| Crystal | Symmetry | Case | Theory | Remark | Result |
|---|---|---|---|---|---|
| NaLiGe2N2 | No. 194 | sodium antisite on the nitrogen site (Na(N)) | ML-hybrid DFT (HSE06) | further charges may be stable | charge-state transition level (+/0) under the CBM 1.64 eV |
| zircon-type CaCrO4 (101)/cubic AlP (110) interface | - | - | ML-r²SCAN+rVV10 with HSE06 band edges | - | CBO (CaCrO4 − AlP) -1.28 eV |
| LiGeON | Pca21 | - | ML-DFT (r2SCAN) | - | lattice vibrational free energy at 298 K 64 meV per atom |
| Ca2MgGeS4 | No. 156 | - | ML-r²SCAN+rVV10 and r²SCAN | - | electron polaron stabilization energy 58 meV |
| Pb2TaS2 | No. 194 | - | ML-r²SCAN+rVV10 | - | unscreened intraband plasma energy 4.87 eV |
| K2TiVF6 | Fm-3m | - | ML-r²SCAN+U shifted to the HSE06 gap | - | RI (long-wavelength limit) 1.565 |
| YCu11 | No. 141 | - | ML-DFT (r2SCAN) | - | single-crystal elastic constant C66 42.9 GPa |
| Mg2N | No. 15 | - | ML-DFT (r2SCAN) | - | interband imaginary permittivity ε″ at 3 eV 3.93 |